Surrogate-model predictions for possibly hypothetical materials (not first-principles results)

an ML model of a learned potential gives amorphous Ge38Ga11Sb46Te5 a density of 5.4 g/cm³. ML-HSE06 hybrid DFT gives rhombohedral Cd4 F2 N1 P1 (R-3m) an estimated band gap of 0.8 eV. ML-r2SCAN meta-GGA predicts that Gd2SnSi2Se8 (Cc) has an estimated band gap of 1.9 eV. ML-r2SCAN meta-GGA gives tetragonal Cs1 H6 Ir1 Mn1 (P4/nmm) a shear modulus of 15 GPa. ML-r2SCAN+rVV10 gives amorphous Te21.1Al10.9Ti3.2O64.9 (remark: a learned potential made the glass) a density of 4.8 g/cm³. ML-r2SCAN with HSE06 band edges predicts that a film of Hf3Rh5 on ZnO(10-10) (remark: this method failed a lab check) has an electron barrier of -0.3 eV. ML-r2SCAN meta-GGA predicts that BaTi2O5 (C2) has a hole mass of 3.0 m_e. ML-r2SCAN+rVV10 with HSE06 band edges predicts that P_{O} in trigonal hafnium molybdate (P-31c) (remark: further charges may be stable) has a transition level above valence band (+1/0) of 3.3 eV. ML-r2SCAN meta-GGA gives tetragonal Mo3 N1 Pd1 (I4/mcm) a bulk modulus of 280 GPa. ML-r2SCAN+rVV10 predicts that Sr3Ca2Sc24As12Se22 (I4/mmm) has a shear modulus of 47 GPa. ML-r2SCAN+D3 predicts that amorphous gallium-tellurium-selenium (10 at.% Ga, 22 at.% Te and 68 at.% Se) (remark: a learned potential made the glass) has a formation energy of -0.1 eV/atom. ML-HSE06+D3 gives CaGeF4 (R-3m) an estimated band gap of 5.2 eV. ML-r2SCAN+rVV10 with HSE06 band edges predicts that ScAl3(100) (Pm-3m) on a Si3Ge(112) (P-4m2) [diamond structure (110)] substrate (remark: this method failed a lab check) has an electron barrier of 0.4 eV. an ML model of the study of adsorption in HSE06+D4 (starting from r2SCAN's structures) predicts that the (105) surface of Cr2Ge (Immm) has an adsorption energy of F by HSE06+D4 of -1.1 eV. ML-r2SCAN meta-GGA gives crystalline Mo3HfC4 on a-HfO2 (remark: a learned potential made the glass; this method failed a lab check) an effective work function of 4.2 eV. ML-r2SCAN+U and HSE06 gives rhombohedral F6 S1 W1 (R-3) an electronic permittivity of 2.5.